Ba3ScBiSb2 (barium scandium bismuth antimonide) (C2/m), (201) surface, from the bulk band edges by ML-hybrid DFT (HSE06) → IP 3.37 eV
Cd2GeO4 (cadmium orthogermanate) (Pnma), (011) surface, from the bulk band edges by ML-r2SCAN+rVV10 → IP 6.47 eV
(120) Ag2LiSbSeS3 surface (Pmn21), from the bulk band edges by ML-r2SCAN+rVV10 → IP 5.70 eV
(001) C6H9NO5S surface (P21), from the bulk band edges by ML-hybrid DFT (HSE06) → IP 7.10 eV
Li2NbTaO6 (Pnn2), (110) surface, from the bulk band edges by ML-DFT (r2SCAN) → IP 7.84 eV
(10-10) Zr2N2O surface (P63/mmc), from the bulk band edges by ML-DFT (r2SCAN) → IP 4.92 eV
Ag3GaP7 (silver gallium phosphide) (P21/m), (10-1) surface, from the bulk band edges by ML-DFT (r2SCAN) → IP 4.96 eV
Zn2TeSe (P-4m2), (100) surface, from the bulk band edges by ML-r2SCAN+rVV10 → IP 5.55 eV
(010) Co2Ag2TeO6 surface (C2/m), from the bulk band edges by ML-DFT (r2SCAN) → IP 5.16 eV
YCrO3 (Pnma), (100) surface, from the bulk band edges by ML-hybrid DFT (HSE06) → IP 6.38 eV
Ag2BeSnS4 (silver beryllium tin sulfide) (I-4), (100) surface, from the bulk band edges by ML-hybrid DFT (HSE06) → IP 6.95 eV
MgFeO2 (P-421m), (001) surface, from the bulk band edges by ML-hybrid DFT (HSE06) → IP 4.06 eV
RuSe2 (Pa-3), (110) surface, from the bulk band edges by ML-DFT (r2SCAN) → IP 5.43 eV
(110) ordered Sn0.25Ge0.5Si0.25 surface (I-42d), from the bulk band edges by ML-hybrid DFT (HSE06) → IP 4.85 eV
C22H24CuN14O6 (P-1), (001) surface, from the bulk band edges by ML-hybrid DFT (HSE06) → IP 6.69 eV
(31-42) TaCo2AsO6 surface (R-3), from the bulk band edges by ML-r2SCAN+U → IP 6.18 eV
Y2Bi2Te3S3 (I-4m2), (101) surface, from the bulk band edges by ML-DFT (r2SCAN) → IP 5.27 eV
(001) CaTeSe3 surface (Pnma), from the bulk band edges by ML-r2SCAN+rVV10 → IP 5.47 eV
BeCdTe2 (Pmn21), (110) surface, from the bulk band edges by ML-r2SCAN+rVV10 → IP 5.29 eV
(110) CsF·2H2O surface (Pmc21), from the bulk band edges by ML-hybrid DFT (HSE06) → IP 7.37 eV
RbCaBr3 (rubidium calcium bromide) (Pnma), (101) surface, from the bulk band edges by ML-hybrid DFT (HSE06) → IP 7.50 eV
Rb2CuAs (rubidium copper arsenide) (Cmcm), (100) surface, from the bulk band edges by ML-hybrid DFT (HSE06) → IP 1.80 eV
(51-2) AsTeSe surface (C2/m), from the bulk band edges by ML-hybrid DFT (HSE06) → IP 4.86 eV
NaAlTe2 (sodium aluminum telluride) (P21/m), (12-1) surface, from the bulk band edges by ML-r2SCAN+rVV10 → IP 5.09 eV